Surrogate-model predictions

{"compound": "LaBO3(011) on top of LuPO4(110)", "method": "ML-r2SCAN+rVV10", "ideal work of separation (W_sep) [J m⁻²]": 0.82}
{"compound": "ZnTe(100) on top of ZnCl2(010)", "method": "ML-r2SCAN+rVV10", "ideal work of separation (W_sep) [J m⁻²]": 0.75}
{"compound": "BaBr2(101) on top of Pr2O2S(01-11)", "method": "ML-r2SCAN+rVV10", "ideal work of separation (W_sep) [J m⁻²]": 0.45}
{"compound": "Pr2O2Se(0001) on top of Na2S(111)", "method": "ML-r2SCAN+rVV10", "ideal work of separation (W_sep) [J m⁻²]": 0.37}
{"compound": "P6/mmm CoSn(10-10) on I-42d CaGeN2(100)", "method": "ML-r2SCAN+rVV10", "remark": "this method failed a lab check: work of separation", "ideal work of separation (W_sep) [J m⁻²]": 2.24}
{"compound": "Ti2O3(0001) on top of BaZrO3(110)", "method": "ML-r2SCAN+rVV10", "remark": "this method failed a lab check: work of separation", "ideal work of separation (W_sep) [J m⁻²]": 2.01}
{"compound": "P6/mmm BaAg5(11-21) on P63/mmc Ti(10-10)", "method": "ML-r2SCAN+rVV10", "ideal work of separation (W_sep) [J m⁻²]": 2.38}
{"compound": "RuAl(110)/WSi2(110) (molybdenum disilicide type)", "method": "ML-r2SCAN+rVV10", "remark": "this method has passed no lab check, and failed one on pairs that react", "separation work [J m⁻²]": 4.56}